# A fitted model's guesses for possibly hypothetical materials (not first-principles results)

Task: estimate the ML-DFT-r2SCAN result for the (100) surface of triclinic Sr$_{2}$Sc$_{2}$(B$_{2}$O$_{5}$)(BO$_{3}$)$_{2}$ (P$\bar{1}$, no. 2) (from the bulk band edges).
Answer: ionization potential 6.39 eV

Task: estimate the ML-r2SCAN+U result for the (11-20) surface of SrFe3(CO3)4 (R3) (from the bulk band edges).
Answer: ionization potential 5.26 eV

Q: What does ML-DFT-HSE06 give for the (20$\bar{2}$5) surface of rhombohedral BeCN$_{2}$ (R$\bar{3}$c, no. 167) (from the bulk band edges)?
A: The ionization potential is 6.96 eV.

Q: What does ML-DFT-r2SCAN give for the (001) surface of Mg2Nb5V5Ni3O30 (P4/nmm) (from the bulk band edges)?
A: The ionization potential is 7.16 eV.

Q: What does ML-DFT-HSE06 give for the (010) surface of Ca2SnGeN4 (Pmn21) (from the bulk band edges)?
A: The ionization potential is 3.76 eV.

Task: estimate the ML-DFT-r2SCAN result for the (102) surface of Rb4Al2Zn3F16 (Pmmm) (from the bulk band edges).
Answer: ionization potential 7.46 eV

Task: estimate the ML-DFT-r2SCAN result for the (110) surface of ScN (F-43m) (from the bulk band edges).
Answer: ionization potential 4.13 eV

Task: estimate the ML-DFT-HSE06 result for the (13$\bar{1}$) surface of monoclinic cesium potassium protactinium sulfide (Cs$_{2}$KPaS$_{4}$) (P2/m, no. 10) (from the bulk band edges).
Answer: ionization potential 4.59 eV

Task: estimate the ML-r2SCAN+rVV10 result for the (100) surface of AlInP2 (I4/m) (from the bulk band edges).
Answer: ionization potential 5.68 eV

Q: What does ML-DFT-HSE06 give for the (1$\bar{1}$1) surface of triclinic B$_{7}$AsO$_{12}$ (P$\bar{1}$, no. 2) (from the bulk band edges)?
A: The ionization potential is 8.56 eV.

Task: estimate the ML-DFT-r2SCAN result for the (116) surface of Sr2NdCu2NbO8 (I4/mcm) (from the bulk band edges) (remark: 4f levels left out).
Answer: ionization potential 5.36 eV

Task: estimate the ML-DFT-r2SCAN result for the (010) surface of triclinic CuAgBi$_{2}$S$_{2}$O$_{2}$ (P$\bar{1}$, no. 2) (from the bulk band edges).
Answer: ionization potential 4.80 eV

Q: What does ML-DFT-r2SCAN give for the (111) surface of MgP2O4 (Pbcm) (from the bulk band edges)?
A: The ionization potential is 6.13 eV.

Task: estimate the ML-DFT-r2SCAN result for the (10$\bar{1}$0) surface of trigonal BaRa$_{2}$CaV$_{2}$O$_{9}$ (P$\bar{3}$m1, no. 164) (from the bulk band edges).
Answer: ionization potential 4.98 eV

Task: estimate the ML-r2SCAN+rVV10 result for the (11$\bar{2}$0) surface of trigonal aminoethanoic acid (C$_{2}$H$_{5}$O$_{2}$N) (P3$_{1}$, no. 144) (from the bulk band edges).
Answer: ionization potential 6.62 eV

Q: What does ML-DFT-r2SCAN give for the (010) surface of monoclinic copper tungsten oxide (Cu$_{2}$WO$_{6}$) (Pc, no. 7) (from the bulk band edges)?
A: The ionization potential is 7.31 eV.